ML estimates for real and hypothetical materials (not calculations)

| Formula | Functional | Remark | Result |
|---|---|---|---|
| InxGa1−xAs (x = 0.5)/In0.4375Al0.4375Ga0.125P heterostructure, pseudomorphic on InP(001) | ML-HSE06+SOC | this method failed a lab check | CBM of the second layer relative to the first layer 0.6 eV |
| Zn0.5Cd0.5S0.375Se0.625/Ge heterostructure, pseudomorphic on In0.6875Al0.3125As(110) | ML-HSE06+SOC | this method failed a lab check | VBM of the first layer relative to the second layer -1.6 eV |
| amorphous Al2O3–crystalline Hf3TaC4 interface, interfacial oxygen 4.5 nm⁻² | ML-r²SCAN | a learned potential made the glass | work of adhesion Wad for rigid separation 2.8 J/m^2 |
| Pt3Sn(111)/Ta2O5(100) | ML-r2SCAN+rVV10 with HSE06 band edges | - | barrier height ΦBn 1.0 eV |